Estimates, from a fitted model

Each compound, then its ML-estimated fundamental gap [electron volts]
yttrium molybdenum tungsten oxide Y3Mo0.99W0.01O7 = 1.71
nickel mercury fluoride NiHgF4 = 4.00
lutetium terbium vanadium oxide Lu0.37Tb0.63VO4 = 3.56
potassium hafnium oxide K2HfO3 = 5.11
Os0.85Fe0.15AsTe = 0.52
praseodymium gadolinium aluminum oxide Pr0.75Gd0.25AlO3 (#62) = 6.35
Y(LiSe)3 = 2.73
vanadium(III) oxyfluoride = 1.77
P2AlAg3 = 0.86
Cu(NZrS)2 = 1.13
praseodymium silver oxide PrAgO2 = 3.29
ZnCu2(ZrS3)2 = 1.33
DyBr0.96Cl0.04O = 5.35
Sr2SiS4 = 3.87
GaSb0.52As0.48 = 0.80
TmSbPt = 0.14